β-Al0.75Ga1.25O3/β-Al0.25Lu0.25Sc1.5O3 on β-Al0.5Ga1.5O3(001)
functional: an ML model of a dielectric-dependent hybrid+SOC
remark: this method failed a lab check
hole barrier from the first layer into the second: -0.3 eV

Hf2V3O8 in P63, at 300 K
functional: ML-r2SCAN+U
isotopically pure lattice thermal conductivity: 8 W/(m K)

amorphous Ni51Hf49 oxide
functional: ML-r2SCAN with HSE06's shift
remark: a learned potential made the glass; this method failed a lab check
estimated Tauc gap: 4.6 eV

NiAl(110)–monolayer GaSe interface
functional: ML-r2SCAN+rVV10
unrelaxed work of separation: 0.3 J/m²

amorphous aluminum hafnium zirconium oxide (Al₀.₆₄Hf₀.₂₇Zr₀.₀₉O₁.₆₈)
functional: ML-r²SCAN
remark: a learned potential made the glass
static dielectric constant: 13

Sb(0001) on KCl(110) (rock salt structure)
functional: ML-r2SCAN+rVV10
remark: this method failed a lab check
work of separation: 0.2 J/m²

a-IGZO (Ga:In:Zn = 48:27:25)
functional: ML-r2SCAN+rVV10
remark: a learned potential made the glass
Young's modulus: 105 GPa

SrIn2AsP in Cc, temperature: 300
functional: ML-r2SCAN+rVV10
mean lattice thermal conductivity with one isotope of each element at 300 K by the Boltzmann equation in r2SCAN: 4 W/(m K)

K₉PuSb₂O₁₂ in No. 221
functional: ML-r2SCAN+rVV10
estimated band gap: 1.3 eV

monolayer antimonene on IrO2(110)
functional: ML-r2SCAN+rVV10 with HSE06 band edges
remark: this method failed a lab check
electron barrier: 0.8 eV

Sr₂ZnRuO₆ in No. 3
functional: ML-HSE06
estimated band gap: 0.9 eV

ScCrF₅ in No. 156
functional: ML-r2SCAN+U
remark: without LO-TO splitting
highest zone-center phonon frequency: 610 cm⁻¹

Re in Ni at 700 K
functional: ML-r²SCAN
free energy of segregation to grain boundaries: -0.2 eV

monolayer WSSe (S side down) on Ir(111)
functional: ML-r2SCAN+rVV10 with HSE06 band edges
remark: this method failed a lab check
electron barrier: 0.8 eV

AuCrSe₂ in No. 166
functional: ML-r2SCAN and PBEsol+U
static dielectric constant: 13

Sr₃Mo deposited on a-ZrO₂
functional: ML-r²SCAN
remark: a learned potential made the glass; this method failed a lab check
effective work function: 3.6 eV